Estimated by a model fitted to DFT

[ML-r2SCAN+rVV10] Ga (001) (Cmce) grown on Au (111) (Fm3̄m): work of separation W_sep = 1.77 J/m2
[ML-r2SCAN+rVV10] Al (100) (Fm3̄m) grown on Nb₃B₄ (101) (Immm): work of separation W_sep = 3.65 J/m2